Estimates for ideal, clean interfaces

Crystal	Method	Remark	Work of separation per unit area [J/m²]
cubic ScS (100) deposited on SiO₂ (001) [P4₃2₁2]	ML-predicted r²SCAN+rVV10	this method failed a lab check: work of separation	2.29